Surrogate-model predictions

Formula & Space group & System & Theory & Migration barrier [eV] \\
\hline
SiC (silicon carbide) & P6$_3$mc, hexagonal & vacancy-mediated Co diffusion on the Si sublattice, 4H, -1 charge state & surrogate r2SCAN meta-GGA & 3.79 \\
C (carbon) & Fd$\bar{3}$m, cubic & Fe diffusing interstitially, diamond-cubic, neutral & surrogate r2SCAN meta-GGA & 1.25 \\